Compound & Space group & Method & Remark & Result \\
\hline
BaCaH4 & Cmcm & ML-r2SCAN & - & effective mass of electrons 0.64 m_0 \\
TaZn2Ge3Mo4O21 & P21/m & ML-r²SCAN+U & without LO-TO splitting & highest optical phonon frequency at Γ 930 1/cm \\
P4/nmm Bi2OS2(001) on P63/mmc K3Sb(10-11) & - & ML-r²SCAN+rVV10 with HSE06 band edges & - & VBO (Bi2OS2 relative to K3Sb) -1.06 eV \\
amorphous silicon magnesium oxynitride (Mg/(Si+Mg) = 0.14, N/(N+O) = 0.74) & - & ML-r2SCAN & a learned potential made the glass & DC dielectric constant 8.3 \\
Rb4AgCl6 & P4/mnc & ML-r²SCAN+rVV10 & - & predicted energy gap 0.32 eV \\
monolayer SnSe on VTe2 & - & ML-r²SCAN+rVV10 with HSE06 band edges & this method failed a lab check & Schottky barrier Φn 1.34 eV \\
C16H22Cl6F2N2Sn & P-1 & ML-r²SCAN+rVV10 & - & hole mass 10.3 m_0 \\
a-Se0.75Ge0.18As0.07 & - & ML-r2SCAN & a learned potential made the glass & DC dielectric constant 8.2 \\